1. Sr3PtS4 (Pmmm): ML-r2SCAN+rVV10 hole eff. mass (c direction) 4 m0
2. CuHg2InO4 (I-4): ML-hybrid DFT (HSE06) bandgap calculated with spin–orbit coupling (SOC) 0.1 eV